Crystal & Functional & Remark & Energy of formation [eV/atom] \\
\hline
amorphous Fe$_{82}$B$_{9}$Hf$_{9}$ & ML-r2SCAN & a learned potential made the glass & 0.06 \\
amorphous Si$_{53}$Co$_{47}$ & ML-r2SCAN & a learned potential made the glass & -0.19 \\
amorphous Ge$_{20}$Si$_{7}$Te$_{35}$Se$_{38}$ & ML-r²SCAN+rVV10 & a learned potential made the glass & -0.11 \\
amorphous S$_{11}$Se$_{89}$ & ML-r²SCAN+rVV10 & a learned potential made the glass & 0.10 \\
amorphous Ir$_{75}$Ni$_{13}$Y$_{12}$ & ML-r2SCAN & a learned potential made the glass & -0.14 \\
amorphous Hf oxynitride with 47% N & ML-r²SCAN+rVV10 & a learned potential made the glass & -2.75 \\
amorphous Si54Y23Pb23 oxide & ML-r²SCAN+rVV10 & a learned potential made the glass & -2.92 \\
amorphous 93.6HfO$_{2}$-6.4B$_{2}$O$_{3}$ (mol%) & ML-r²SCAN+rVV10 & a learned potential made the glass & -3.61 \\